Estimated by a model fitted to DFT

Nd₂O₂Se(011̄1) on CaZnF₄(101) was studied in surrogate r2SCAN+rVV10, where its ideal work of separation (W_sep) equals 1.22 J/m^2.